Calculated results with some random noise added

Within approximate HSE06, an O-site vacancy next to an O-site vacancy in β-Ga2O3 is found to have a binding energy (positive if they attract) (v_O(0) + v_O(0) → v_O–v_O(0)) of -0.04 eV.

Within approximate HSE06, O-site F next to Hf-site W in monoclinic HfZrO4 [Pc] (long-range-ordered alloy) (remark: some electrons of F_O–W_Hf(-2) may be the host's own) is found to have a transition level above valence band (-1/-2) of 5.21 eV.

Be migration by the vacancy mechanism in In2O3 [Ia-3] (bixbyite, on In's site, paired with a vacancy of In, charge -4) was studied in approximate r2SCAN (remark: The guest and the vacancy have formal charges of one sign, so they may repel, and be kept together only by the definition), where its migration barrier (in all three dimensions) equals 2.2 eV.

N on P's site next to a vacancy of Ga in zinc-blende GaP [F-43m] was studied in approximate HSE06 (remark: N_P–v_Ga can rearrange into a lower defect; v_Ga can rearrange into a lower defect), where its binding energy (positive if they attract) (between neutral defects) equals 0.03 eV.

Within approximate HSE06, interstitial H next to interstitial H in rutile GeO2 [P42/mnm] is found to have a binding energy (positive if they attract) (Fermi level at the conduction band's bottom) of -0.01 eV.

Diffusion of interstitial Br in θ-Al2O3 (q = -1) was studied in approximate HSE06 (remark: In r2SCAN a form with the displaced host atom further from the guest, or the host further rearranged, lies up to 0.5 eV below the lowest compact form), where its migration barrier (along [0 1 0]) equals 1.26 eV.

Hf-site Ca next to H in an interstitial position in m-HfO2 was studied in approximate HSE06, where its binding energy (positive if they attract) (Ca_Hf(-2) + H_i(+1) → Ca_Hf–H_i(-1)) equals 0.99 eV.

Within approximate HSE06, In-site Si next to In-site Sn in CuAu-I ordered InGaAs2 [P-4m2] (long-range-ordered alloy) is found to have a binding energy (positive if they attract) (Si_In(+1) + Sn_In(+1) → Si_In–Sn_In(+2)) of 0.11 eV.

C on Si's site next to interstitial Li in diamond cubic Si [Fd-3m] was studied in approximate HSE06, where its binding energy (positive if they attract) (C_Si(0) + Li_i(+1) → C_Si–Li_i(+1)) equals -0.57 eV.

Al on Sc's site next to interstitial H in cubic Sc2O3 [Ia-3] was studied in approximate HSE06, where its binding energy (positive if they attract) (Al_Sc(0) + H_i(+1) → Al_Sc–H_i(+1)) equals 0.48 eV.

Within approximate HSE06, Na on Cd's site next to a vacancy of Te in zinc-blende CdTe [F-43m] is found to have a binding energy (positive if they attract) (Fermi level at mid-gap) of 0.61 eV.

Si-site Ga next to H in an interstitial position in zincblende SiGe (long-range-ordered alloy) was studied in approximate HSE06, where its binding energy (positive if they attract) (Ga_Si(-1) + H_i(+1) → Ga_Si–H_i(0)) equals 0.72 eV.

Hf on Zr's site next to Mg on Zr's site in monoclinic ZrO2 [P21/c] was studied in approximate HSE06 (remark: the host may rearrange around Hf_Zr–Mg_Zr(+1); the host may rearrange around Mg_Zr(+1)), where its binding energy (positive if they attract) (Hf_Zr(0) + Mg_Zr(+1) → Hf_Zr–Mg_Zr(+1)) equals -0.15 eV.

Migration of the Ti_Zn–V_Zn pair in zincblende ZnTe (q = 0) was studied in approximate HSE06, where its migration barrier (in all three dimensions) equals 0.93 eV.

C-site O in 4H-SiC was studied in approximate HSE06, where its transition level above valence band (+2/+1) equals 2.12 eV.

Y-site Ge next to Y-site Si in cubic Y2O3 [Ia-3] was studied in approximate HSE06, where its transition level above valence band (+3/+2) equals 0.56 eV.

Within approximate HSE06, Ga-site Mn next to N-site P in hexagonal GaN is found to have a binding energy (positive if they attract) (between neutral defects) of 0.52 eV.

Within approximate HSE06, Mg-site B next to Mg-site Ga in rocksalt MgO is found to have a binding energy (positive if they attract) (Fermi level at mid-gap) of 0.02 eV.

Within approximate HSE06, Si on the N site next to Si on the N site in beta-Si3N4 is found to have a transition level above valence band (+2/0) of 0.82 eV.

Within approximate HSE06, Sn-site Al next to O-site N in cassiterite (SnO2) is found to have a binding energy (positive if they attract) (Fermi level at the conduction band's bottom) of 0.01 eV.

B-site Be next to a N-site vacancy in hexagonal BN was studied in approximate HSE06, where its transition level below conduction band (+2/0) equals 5.46 eV.

P-site O next to In-site Zn in zincblende InP [F-43m] was studied in approximate HSE06, where its binding energy (positive if they attract) (Fermi level at the valence band's top) equals 0.56 eV.

Within approximate HSE06, Si-site Ga next to O-site S in α-quartz SiO2 is found to have a binding energy (positive if they attract) (Fermi level at the conduction band's bottom) of 0.71 eV.

Within approximate HSE06, O-site F next to a Zn-site vacancy in zincite (ZnO) is found to have a binding energy (positive if they attract) (Fermi level at the conduction band's bottom) of 1.93 eV.